A fitted model's guesses for materials that may not exist (not first-principles results):

Crystal, Symmetry, Case, Method, Remark, Formation energy with Fermi level at valence band top (charge +2) [eV]
Mg5SeS4, I4/mmm, "Fe on Mg's site, in the growth that favours it most", ML-r2SCAN with HSE06 band edges, further charges may be stable, -0.81
YNbO4, C2/c, "Nb vacancy, in the growth that favours it most", ML-r2SCAN with HSE06 band edges, further charges may be stable, 2.07
PdO2, "Pbcn, orthorhombic", "Pd vacancy (VPd), under the most favorable growth conditions for the defect", ML-r2SCAN with HSE06 band edges, further charges may be stable, 4.29
Mg2Ge2AsP3, "C2, monoclinic", "Ge on the Mg site (GeMg), under the most favorable growth conditions for the defect", ML-r2SCAN with HSE06 band edges, further charges may be stable, -0.71
CuBS2, "I-42d, tetragonal", "B interstitial (B(i)), under the most favorable growth conditions for the defect", ML-r2SCAN with HSE06 band edges, further charges may be stable, 3.06
NdOCl, P4/nmm, "Se on Cl's site, in the growth that favours it most", ML-r2SCAN with HSE06 band edges, further charges may be stable, -1.41
AlIn3P4, "P-43m, cubic", "P on the Al site (PAl), under the most favorable growth conditions for the defect", ML-r2SCAN with HSE06 band edges, further charges may be stable, -0.24
Au2Sr4MgO8, "I4/mmm, tetragonal", "O interstitial (O(i)), under the most favorable growth conditions for the defect", ML-r2SCAN with HSE06 band edges, further charges may be stable, 2.47